## Sr$_2$Na$_2$ZnMn$_3$Si$_4$ (space group P-43m)
ML-DFT (r2SCAN) results
E$_{form}$: -0.2 eV per atom

## Pd16Ru47Cu (space group Cm)
ML-DFT (r2SCAN) results
rigidity modulus: 144 GPa

## K$_2$Mg$_2$BiSb(110) surface (space group P4mm)
ML-r²SCAN+rVV10 results
ionisation energy: 3.2 eV

## LiZnGaGeP$_2$Te$_2$ (space group P-42$_1$m)
ML-DFT (r2SCAN) results
average LTC at 300 K excluding isotope scattering, from r2SCAN Boltzmann transport calculations: 12 W m⁻¹ K⁻¹

## FeGa$_3$(101) covered by Cu$_3$NbS$_4$(100), coincidence cell 2
ML-r²SCAN+rVV10 with HSE06 band edges results
barrier height for holes going from the film to the substrate: -1.1 eV

## Th2ZrPt2C (space group Pn-3m)
ML-DFT (r2SCAN) results
predicted band-gap energy: 0.0 eV

## Pt$_3$Si(110)/HgF$_2$(111) interface
ML-r²SCAN+rVV10 with HSE06 band edges results
remark: this method failed a lab check
n-type Schottky barrier height: -0.1 eV

## Ti$_4$NbCo$_2$WN$_{10}$(-111) surface (space group P1)
ML-DFT (r2SCAN) results
surface energy σ: 1.3 J m-2

## BiGaBr$_6$ (space group P-1)
ML-r²SCAN+rVV10 results
rigidity modulus: 6 GPa

## amorphous tin magnesium zinc gallium oxide (Mg/(Sn+Mg+Zn+Ga) = 0.24, Zn/(Sn+Mg+Zn+Ga) = 0.18, Ga/(Sn+Mg+Zn+Ga) = 0.15)
ML-r²SCAN+rVV10 results
remark: a learned potential made the glass
energy of formation: -2.0 eV per atom

## TiN(100) contact to ML GaTe
ML-r²SCAN+rVV10 with HSE06 band edges results
remark: this method failed a lab check
n-type Schottky barrier height: 0.2 eV

## Rb$_4$Ba$_2$Nb$_3$PO$_{12}$ (space group C2/m)
ML-DFT (r2SCAN) results
compression modulus: 53 GPa

## LiMg$_4$CuSi$_4$F$_{30}$ (space group P-1)
ML-DFT (r2SCAN) results
E$_{form}$: -3.2 eV per atom

## CaTaWO$_5$ (space group Cmc2$_1$)
ML-DFT (r2SCAN) results
predicted band-gap energy: 0.5 eV

## CrPdB$_3$(131) surface (space group Cmcm)
ML-DFT (r2SCAN) results
work function φ: 5.0 eV

## FrNiF$_3$ (space group Pm-3m)
ML-r²SCAN+U results
rigidity modulus: 39 GPa